1. Ag(100)/monolayer WS$_{2}$ junction: ML-r2SCAN+rVV10 unrelaxed work of separation 0.68 J/m²
2. KSrGaF$_{6}$ in Imma, #74: ML-r²SCAN energy of formation -3.42 eV/atom
3. MnAlGa$_{2}$Fe$_{3}$Sn in R$\bar{3}$m, #166, vacancy-mediated aluminum self-diffusion, path: the easiest: ML-r2SCAN on a learned potential's paths migration barrier 1.24 eV
4. melt-quenched amorphous cobalt-zirconium-silicon (72 at.% Co, 9 at.% Zr and 19 at.% Si): ML-r²SCAN (remark: a learned potential made the glass) density 7.79 g/cm³
5. amorphous Si38Y35Mg27 oxide: an ML model of a learned potential density 3.70 g/cm³
6. Au$_{32}$Li$_{26}$O$_{6}$ in C222$_{1}$, #20: ML-HSE06 predicted band gap 0.00 eV
7. CuCdAlTe3 in Cm, I on Te's site: ML-HSE06 (remark: further charges may be stable) transition level above valence band (0/-1) 1.49 eV
8. SmMoO$_{4}$Cl in P2$_{1}$/c, #14: ML-r²SCAN energy of formation -2.75 eV/atom
9. Tc in the Al matrix (T = 400 K): ML-r²SCAN free energy of segregation to grain boundaries -0.29 eV
10. ZrC on SiGe(110): ML-r²SCAN interface energy 0.80 J/m²
11. Cmcm Fe3Al2Si4(010) on Cmcm TaB(010): ML-r2SCAN+rVV10 (remark: this method failed a lab check) work of separation 4.98 J/m²
12. Ti$_{4}$Mn$_{3}$Au (1 0 2) in P4/mmm, #123: ML-r²SCAN work function 4.09 eV
13. Sr$_{2}$AsCl in R$\bar{3}$m, #166, neutral chlorine vacancy defect (Vac$_{Cl}$), Cl-rich growth conditions: ML-r2SCANh defect formation energy 4.76 eV
14. Si$_{8}$Se$_{8}$S$_{7}$O in C2, #5: ML-r2SCANh energy of formation -0.76 eV/atom
15. bcc Hf, isolated Ge solute atom: ML-r²SCAN heat of solution from its element -0.67 eV
16. Th$_{3}$N$_{4}$(0001) covered by Li$_{2}$CN$_{2}$(101): ML-r2SCAN+rVV10 (remark: this method failed a lab check) work of separation 0.79 J/m²